Estimates, from a fitted model

Columns: ML-estimated Poisson's ratio ν; ML-estimated mean atomic volume [Å^3]; ML-estimated Debye temperature θ_D [kelvin]; ML-estimated T_m [K]
GdAgHg2O4 = 0.38 16.45 184 1281